Properties predicted by machine learning for real and hypothetical materials (not first-principles results)

| Compound | Symmetry | Theory | Real part of the dielectric function at 633 nm |
|---|---|---|---|
| cubic ytterbium dihydride | - | ML-r2SCAN | 2 |
| MgCu2GeBiSe6 | I4mm | ML-r2SCAN | 8 |